crystal & space group & system & functional & remark & result \\
\hline
Mo2Mn4Be3Al2B2 & Cmmm & - & ML-r2SCAN & - & states at Fermi level 0.353 per eV per atom \\
a-La-B-N (12 at.% B and 10 at.% N, balance La) & - & - & ML-r2SCAN & a learned potential made the glass & mean coordination 10.8 \\
rhombohedral Ba$_{3}$Li$_{10}$O$_{17}$ & R3m & - & ML-r2SCAN+U & - & vibrational free energy (1000 K) -218 meV/atom \\
tetragonal Ba$_{2}$Mn$_{2}$Zn$_{2}$As$_{2}$Te$_{3}$ & I$\bar{4}$m2 & - & ML-HSE06 & - & largest atomic moment 4.3 μB \\
Zr2Ti8CuPt2 & P-62m & - & ML-r2SCAN & - & interband ε2 (0.75 eV) 57 \\
monoclinic La$_{2}$PdAu$_{2}$ & C2/m & - & ML-r2SCAN & - & interband ε2 (2 eV) 11.1 \\
tetragonal Ba$_{2}$Au$_{4}$InSn$_{3}$ & P$\bar{4}$m2 & - & ML-r2SCAN & - & states at Fermi level 0.436 per eV per atom \\
tetragonal zinc aluminum telluride (ZnAl$_{2}$Te$_{4}$) & I$\bar{4}$2m & - & ML-r2SCAN & - & r2SCAN gap without the coupling 1.79 eV \\
orthorhombic YCuHgTe$_{3}$ & Cmcm & - & ML-r2SCAN+rVV10 & - & largest spin moment within a sphere 0.48 μB \\
BaZnSiS4 & Fdd2 & - & ML-r2SCAN+rVV10 and r2SCAN & - & largest thickness coupling k2 0.86 % \\
Bi2TeSe2 & R3m & - & ML-r2SCAN+rVV10 & - & hole mass (in the ab plane) 0.37 m_e \\
triclinic Cs$_{5}$InTa$_{6}$F$_{36}$ & P1 & - & ML-r2SCAN shifted to the HSE06 gap & - & efficiency of an ideal solar cell 0.5 μm thick by direct absorption 0.1 % \\
rhombohedral Mg$_{2}$RhCu$_{3}$ & R$\bar{3}$m & - & ML-r2SCAN & - & resistivity times mean free path along best axis 10.7 ×10⁻¹⁶ Ω m² \\
tetragonal CaAl$_{2}$Te$_{4}$ & I422 & hydrogen in an interstitial position & ML-r2SCAN+rVV10, against HSE06's band edges & - & defect's deepest level, from the nearer band edge 0.68 eV \\
BaZn2Sb2 & P-3m1 & - & ML-r2SCAN & - & states at Fermi level 0.0329 per eV per atom \\
tetragonal SnF$_{4}$ (001) on top of trigonal SiO$_{2}$ (10$\bar{1}$1), lattice match 2 & - & - & ML-r2SCAN+rVV10 & - & interface dipole -0.26 eV \\